Estimated by a model fitted to DFT

Within ML-predicted HSE06, a scandium–gallium defect pair (Sc_Zr–Ga_Hf) in HfZrO₄ (HZO) (space group Pc, no. 7) (ordered alloy) (remark: shallow levels aren't counted) is found to have a (2-/4-) thermodynamic transition level above the valence band edge of 5.41 eV.

Within estimated HSE06, a vacancy–carbon defect pair (Va_O–C_O) in hexagonal lanthanum oxide (remark: shallow levels aren't counted) is found to have a (2+/+) thermodynamic transition level above the valence band edge of 2.86 eV.